Machine-learning estimates, not calculations

At the ML-estimated HSE level, a complex of As replacing C and a Ni interstitial in 4H-silicon carbide shows a binding energy (energy cost of separating the pair) for E_F at the CBM of 0.7 eV.
According to ML-estimated HSE, a complex of Zr replacing Hf and a vanadium interstitial in monoclinic hafnium oxide [P21/c, no. 14] has a binding energy (energy cost of separating the pair) for Zr_Hf (q = 0) + vanadium_i (q = +1) -> (Zr_Hf-vanadium_i) (q = +1) of 0.1 eV.
At the ML-predicted HSE level, a complex of C replacing N and Y replacing Ga in wurtzite gallium nitride [P63mc, no. 186] shows a binding energy (energy cost of separating the pair) for neutral pair from neutral constituents of 0.18 eV.
According to estimated HSE, a complex of S replacing N and Sb replacing Al in wurtzite aluminum nitride has a binding energy (energy cost of separating the pair) for S_N (q = 0) + Sb_Al (q = 0) -> (S_N-Sb_Al) (q = 0) of 1.16 eV.